Q: What does ML-r2SCAN+rVV10 give for Cs2Ba2NaSrSb3 in P3m1?
A: The predicted band-gap energy is 1.2 eV.

Task: estimate the ML-r2SCAN result for GaPdAs in F-43m, No. 216.
Answer: predicted band-gap energy 0.0 eV